amorphous Zr0.96Ti0.04O2 by ML-r2SCAN+rVV10 (remark: a learned potential made the glass) => Young's modulus 140 GPa
amorphous SiAlBOxNy (Si:Al:B = 68:26:6, O:N = 48:52) by ML-r2SCAN+rVV10 (remark: a learned potential made the glass) => Young's modulus 170 GPa
amorphous SiTeZrOxNy (Si:Te:Zr = 65:20:15, O:N = 65:35) by ML-r2SCAN+rVV10 (remark: a learned potential made the glass) => Young's modulus 104 GPa
amorphous In43Sn41Hf16 oxide by ML-r2SCAN+rVV10 (remark: a learned potential made the glass) => Young's modulus 122 GPa
amorphous Ge0.37As0.31Te0.32 by ML-r2SCAN+rVV10 (remark: a learned potential made the glass) => Young's modulus 32 GPa
amorphous Ge26Sn13S61 by ML-r2SCAN+rVV10 (remark: a learned potential made the glass) => Young's modulus 23 GPa
amorphous Hf0.53Al0.31Nb0.16O1.925 by ML-r2SCAN+rVV10 (remark: a learned potential made the glass) => Young's modulus 141 GPa
amorphous Si0.3Zr0.3Hf0.24Mg0.16O1.84 by ML-r2SCAN+rVV10 (remark: a learned potential made the glass) => Young's modulus 113 GPa
amorphous Ir0.13Nb0.04P0.83 by ML-DFT-r2SCAN (remark: a learned potential made the glass; the modulus is about 15% above a fully relaxed glass's) => Young's modulus 90 GPa
amorphous Zr0.45Hf0.32La0.23O1.885 by ML-r2SCAN+rVV10 (remark: a learned potential made the glass) => Young's modulus 123 GPa
amorphous Ge0.27As0.35Se0.38 by ML-r2SCAN+rVV10 (remark: a learned potential made the glass) => Young's modulus 25 GPa
amorphous Sn0.61Ga0.3Zn0.09O1.76 by ML-r2SCAN+rVV10 (remark: a learned potential made the glass) => Young's modulus 128 GPa
amorphous Ga0.14Ge0.09Se0.15S0.62 by ML-r2SCAN+rVV10 (remark: a learned potential made the glass) => Young's modulus 17 GPa
amorphous Hf90Mg10 oxynitride with 45% N by ML-r2SCAN+rVV10 (remark: a learned potential made the glass) => Young's modulus 162 GPa
amorphous Co0.62Ti0.18B0.2 by ML-DFT-r2SCAN (remark: a learned potential made the glass; the modulus is about 15% above a fully relaxed glass's) => Young's modulus 180 GPa
amorphous B66Bi34 oxide by ML-r2SCAN+rVV10 (remark: a learned potential made the glass) => Young's modulus 47 GPa
amorphous Zn60In27Sn13 oxide by ML-r2SCAN+rVV10 (remark: a learned potential made the glass) => Young's modulus 104 GPa
amorphous Nb0.21Ag0.21S0.58 by ML-r2SCAN+rVV10 (remark: a learned potential made the glass) => Young's modulus 46 GPa
amorphous Ti0.53Mg0.2B0.27 by ML-DFT-r2SCAN (remark: a learned potential made the glass; the modulus is about 15% above a fully relaxed glass's) => Young's modulus 110 GPa
amorphous Si–N–H (41 at.% Si, 54 at.% N and 5 at.% H, ρ = 2.577 g/cm³) by ML-r2SCAN+rVV10 (remark: a learned potential made the glass) => Young's modulus 199 GPa
amorphous Co0.68Fe0.16Ta0.07P0.09 by ML-DFT-r2SCAN (remark: a learned potential made the glass; the modulus is about 15% above a fully relaxed glass's) => Young's modulus 163 GPa
amorphous Ti0.49Al0.45W0.06O1.835 by ML-r2SCAN+rVV10 (remark: a learned potential made the glass) => Young's modulus 131 GPa
amorphous Al50B50 oxynitride with 24% N by ML-r2SCAN+rVV10 (remark: a learned potential made the glass) => Young's modulus 119 GPa
amorphous Ta0.72Ga0.17Al0.06Zn0.05O2.195 by ML-r2SCAN+rVV10 (remark: a learned potential made the glass) => Young's modulus 92 GPa
amorphous Ge0.11As0.05Sb0.13S0.71 by ML-r2SCAN+rVV10 (remark: a learned potential made the glass) => Young's modulus 15 GPa
amorphous Ca50Zr43B4P3 by ML-DFT-r2SCAN (remark: a learned potential made the glass; the modulus is about 15% above a fully relaxed glass's) => Young's modulus 29 GPa
amorphous La0.38Nb0.31Ti0.31O1.965 by ML-r2SCAN+rVV10 (remark: a learned potential made the glass) => Young's modulus 88 GPa
amorphous Ge0.22Te0.5Se0.28 by ML-r2SCAN+rVV10 (remark: a learned potential made the glass) => Young's modulus 17 GPa
amorphous Ge0.23Sb0.09Te0.68 by ML-r2SCAN+rVV10 (remark: a learned potential made the glass) => Young's modulus 21 GPa
amorphous W0.67Zr0.12B0.21 by ML-DFT-r2SCAN (remark: a learned potential made the glass; the modulus is about 15% above a fully relaxed glass's) => Young's modulus 226 GPa
amorphous SiAlOxNy (Si:Al = 67:33, O:N = 19:81) by ML-r2SCAN+rVV10 (remark: a learned potential made the glass) => Young's modulus 226 GPa
amorphous Ti0.25Sb0.19Se0.39S0.17 by ML-r2SCAN+rVV10 (remark: a learned potential made the glass) => Young's modulus 36 GPa